Calculated results with some random noise added

* GaN, Cd-on-Ga substitution paired with a B-on-Ga substitution: approximate HSE E_bind for E_F at midgap (positive means attraction) 0.15 eV
* m-HfO₂, S-on-O substitution paired with a Ba-on-Hf substitution: approximate HSE (0/2-) charge transition level above the VBM 2.58 eV
* corundum (Al₂O₃), O interstitial paired with a F-on-O substitution: approximate HSE (remark: the host may rearrange around F_O–O_i(+1)) E_bind for F_O⁺ + Oᵢ⁰ → (F_O–Oᵢ)⁺ (positive means attraction) 0.7 eV
* AlN, Mg-on-Al substitution paired with a Ge-on-Al substitution: approximate HSE E_bind for Ge_Al⁺ + Mg_Al⁻ → (Ge_Al–Mg_Al)⁰ (positive means attraction) 0.28 eV
* baddeleyite (ZrO₂), Ga-on-Zr substitution paired with a Ga-on-Zr substitution: approximate HSE E_bind for E_F at the CBM (positive means attraction) 0.31 eV
* HfZrO4 (Pc), Sc on Hf's site next to interstitial H, an ordered alloy: approximate HSE (0/2-) charge transition level above the VBM 4.16 eV
* monoclinic Ga₂O₃, N-on-O substitution paired with a Be-on-Ga substitution: approximate HSE E_bind for E_F at the CBM (positive means attraction) -0.89 eV
* 4H-SiC (P6₃mc, no. 186), interstitial F atom paired with an As-on-Si substitution: approximate HSE E_bind for E_F at the CBM (positive means attraction) 0.23 eV
* Si, interstitial O atom paired with Zn on a lattice site: approximate HSE E_bind for neutral pair from neutral constituents (positive means attraction) 0.74 eV